Values estimated by a neural network for materials that may not exist (not first-principles results).

We ran ML-r2SCAN meta-GGA on GaO16Ta2Ti4Y in No. 218 and found that its estimated Eg is 3.15 eV.

We ran ML-r²SCAN+rVV10 on bilayer NbOsSe4 (remark: this method failed a lab check) and found that its work of separation W_sep is 0.366 J m⁻².